Surrogate-model predictions

* HfZrO4 [Pc], W on Hf's site next to Zn on Hf's site, an ordered alloy: surrogate HSE06 binding energy (positive if they attract) (between neutral defects) 5.32 eV
* ferroelectric orthorhombic HfO2, As at a site normally held by O with La substituting for Hf as its nearest neighbour: ML-estimated HSE06 binding energy (positive if they attract) (As_O(-1) + La_Hf(-1) → As_O–La_Hf(-2)) -0.08 eV
* wurtzite ZnO, extra, interstitial carbon atom beside a missing oxygen atom: estimated HSE06 charge-neutral pair binding energy 1.08 eV
* β-Ga2O3, La on Ga's site next to Sr on Ga's site: ML-HSE06 binding energy (positive if they attract) (La_Ga(0) + Sr_Ga(+1) → La_Ga–Sr_Ga(+1)) 0.43 eV
* cubic Y2O3 [Ia-3], nearest-neighbor pair of a H_i interstitial and substitutional iodine on the oxygen sublattice: ML-HSE06 binding energy for all-neutral constituents 3.81 eV
* α-quartz SiO2 [P3221], As in place of one O atom paired with a Li_i interstitial: ML-HSE06 binding energy (positive if they attract) (As_O(+2) + Li_i(+1) → As_O–Li_i(+3)) -0.99 eV
* BN [F-43m], Ba on B's site next to C on N's site: estimated HSE06 binding energy (positive if they attract) (Ba_B(-1) + C_N(-1) → Ba_B–C_N(-2)) -1.49 eV
* tetragonal SrTiO3 [I4/mcm], 1NN complex of the N_O substitutional defect with Zn substituting for Sr: ML-estimated HSE06 binding energy evaluated at the host's own trapped hole's level 1.05 eV
* monoclinic ZrO2, H_i defect adjacent to In at a site normally held by Zr: estimated HSE06 binding energy with pair and constituents neutral 4.88 eV
* zinc-blende InP, first-neighbour pair formed by substitutional Cl on the P site and a single H interstitial: ML-HSE06 binding energy (positive if they attract) (Cl_P(0) + H_i(+1) → Cl_P–H_i(+1)) 1.07 eV
* 4H-SiC, nearest-neighbor pair of a Co interstitial and a Co_i interstitial: ML-estimated HSE06 energy lowering upon pairing, Co_i(+2) + Co_i(+2) → Co_i–Co_i(+4) -1.32 eV
* zinc-blende ZnTe, Sn replacing a Zn atom paired with a H atom at an interstitial site: surrogate HSE06 binding energy, neutral complex from neutral partners 1.53 eV
* bulk 2H-WS2, I on S's site next to interstitial S: ML-predicted HSE06 binding energy, neutral complex from neutral partners 0.52 eV
* β-Si3N4, one Nb atom in place of a host Si atom and a single Fe atom replacing Si side by side: ML-estimated HSE06 defect-pair binding energy for Fe_Si(-2) + Nb_Si(-1) → Fe_Si–Nb_Si(-3) -0.37 eV
* wurtzite AlN, Cl_N-Mo_Al pair: ML-estimated HSE06 energy released by the reaction Cl_N(+1) + Mo_Al(-1) → Cl_N–Mo_Al(0) 2.62 eV
* α-Al2O3, F replacing an O atom beside B substituting for Al: ML-HSE06 complex binding energy for total charge +1 0.66 eV
* bixbyite In2O3 [Ia-3], nearest-neighbor pair of a fluorine atom at an interstitial site and beryllium substituting for indium: ML-estimated HSE06 binding energy (attraction positive) for Be_In(-1) + F_i(-1) → Be_In–F_i(-2) -0.22 eV
* InGaZnO4 [P2/m], Si on the Zn site paired with a Sn atom occupying an In site, an ordered alloy: surrogate HSE06 binding energy at E_F = mid-gap -0.65 eV
* litharge-type SnO, one Sb atom in place of a host Sn atom paired with the K interstitial at nearest-neighbour distance: ML-estimated HSE06 binding energy (positive if they attract) (between neutral defects) -0.17 eV
* anatase TiO2 [I41/amd], complex of Co at an interstitial site and substitutional La on the Ti site at nearest-neighbour separation: ML-estimated HSE06 fixed-charge binding energy for La_Ti(0) + Co_i(+3) → La_Ti–Co_i(+3) 0.18 eV
* 2H-MoS2 [P63/mmc], C at an interstitial site with the F interstitial as its nearest neighbour: estimated HSE06 pair binding energy for a Fermi level at the valence band's top 1.51 eV
* hexagonal La2O3 [P-3m1], nearest-neighbor pair of germanium in place of one lanthanum atom and arsenic substituting for lanthanum: ML-predicted HSE06 pair binding energy at total charge +1 0.57 eV
* wurtzite GaN, Hf_Ga substitutional defect directly beside Cd substituting for Ga: estimated HSE06 energy gain upon Cd_Ga(0) + Hf_Ga(+1) → Cd_Ga–Hf_Ga(+1) 0.17 eV
* cuprite Cu2O, nearest-neighbor pair of Sc in place of one Cu atom and an As atom occupying an O site: ML-estimated HSE06 binding energy (positive if they attract) (As_O(-1) + Sc_Cu(+1) → As_O–Sc_Cu(0)) 0.95 eV